Surrogate-model predictions

wurtzite AlN (P63mc), first-neighbour pair formed by a single N vacancy and Cd occupying one Al site / estimated HSE06 / energy released by the reaction Cd_Al(-1) + v_N(+1) → Cd_Al–v_N(0) 1.9 eV
diamond cubic Si (Fd-3m), nearest-neighbour configuration of a single Sb atom replacing Si and an interstitial Cu atom / ML-predicted HSE06 / energy lowering upon pairing, Sb_Si(+1) + Cu_i(+1) → Sb_Si–Cu_i(+2) -0.4 eV
diamond-cubic Ge (Fd-3m), B on Ge's site next to vanadium (V, which isn't a vacancy) on Ge's site / ML-estimated HSE / binding energy (> 0 is attractive) for B_Ge^- + vanadium_Ge^- → (B_Ge–vanadium_Ge)^2- -0.25 eV
α-quartz SiO2 (P3221), Na_i-O_i complex / ML-estimated HSE06 / energy lowering upon pairing, Na_i(+1) + O_i(0) → Na_i–O_i(+1) 0.22 eV
4H-SiC (P63mc), Cl on C's site next to In on C's site / ML-estimated HSE06 / energy released by the reaction Cl_C(+1) + In_C(-1) → Cl_C–In_C(0) 0.84 eV
hexagonal BN, single Ta atom replacing B adjacent to interstitial Li / estimated HSE06 / complex binding energy for total charge 0 2.44 eV
monoclinic ZrO2, Se on the O sublattice adjacent to a single Al atom replacing Zr / surrogate HSE06 / binding energy (Fermi level at the host's own trapped hole's level) 2.74 eV
crystalline InGaZnO4, with Ga and Zn ordered in rows, Hf at an In site next to P at a Zn site / ML-HSE06 / binding energy for E_F pinned at the conduction band's bottom -0.08 eV